Estimated by a model fitted to DFT

ML-HSE06 run on monoclinic HfO2 in P21/c, Fe on Hf's site next to interstitial N (remark: shallow levels aren't counted) finished: transition level above valence band (+2/+1) = 1.08 eV
estimated HSE06 run on 4H-SiC in P63mc, Ga on Si's site next to Te on C's site (remark: shallow levels aren't counted) finished: transition level above valence band (+1/-1) = 2.86 eV